{"formula": "hexagonal MoS2 (0001) contacted by monoclinic Pt5Se4 (001)", "xc": "ML-r2SCAN+rVV10 with HSE06 band edges", "remark": "this method failed a lab check", "Ec − EF at the interface [eV]": 0.84}
{"formula": "LiIO3", "sg": "R3c, #161", "case": "temperature: 300", "xc": "ML-r2SCAN", "isotropic average of the lattice thermal conductivity tensor at room temperature without isotopic disorder (phonon Boltzmann equation, r2SCAN meta-GGA) [W/m-K]": 2.28}